Surrogate-model predictions

crystal, method, remark, work of separation [J/m²]
SrMg(100) deposited on PaIr3(100), estimated r²SCAN+rVV10, -, 3.88
SrHg(100) deposited on molybdenum diboride (01-12), estimated r²SCAN+rVV10, -, 2.15
Gd2BiO2(101) deposited on CsAgO(110), estimated r²SCAN+rVV10, this method failed a lab check: work of separation, 0.76
terbium vanadate (100) deposited on thulium oxysulfide (0001), estimated r²SCAN+rVV10, -, 1.16
YNi2(110) deposited on MgCu2(100), estimated r²SCAN+rVV10, -, 2.92
silver(111) on a strontium stannate (001) substrate, estimated r²SCAN+rVV10, this method failed a lab check: a work of adhesion's change between two substrates, 1.05
Fd-3m Si(100) on P4/nmm BiOF(001), estimated r²SCAN+rVV10, -, 0.99
Nb3Te(111) deposited on aluminum(111), estimated r²SCAN+rVV10, -, 3.27
Mo3B2(100) deposited on silver subfluoride (10-10), estimated r²SCAN+rVV10, -, 2.79
Pmmn Cu3Sn(100) on P42/mnm NiF2(110), estimated r²SCAN+rVV10, this method failed a lab check: work of separation, 0.65
chromium tetraboride (101) deposited on sodium magnesium fluoride (010), estimated r²SCAN+rVV10, this method failed a lab check: work of separation, 0.77
CoGa3(001) deposited on zirconium(0001), estimated r²SCAN+rVV10, -, 3.6
Fm-3m Rh(110) on Cmcm YGe3(001), estimated r²SCAN+rVV10, -, 3.89
NdCd(111) deposited on ditungsten carbide (010), estimated r²SCAN+rVV10, -, 3.63
CuZn(110) on a magnesium oxide (001) substrate, estimated r²SCAN+rVV10, this method failed a lab check: a work of adhesion's change between two substrates, 0.64
PaIr3(100) deposited on hexagonal yttrium disilicide (10-11), estimated r²SCAN+rVV10, -, 4.5